Estimated by a model fitted to DFT

[surrogate HSE06] monoclinic HfO2, interstitial Ru atom, q = 0: migration enthalpy = 2.7 eV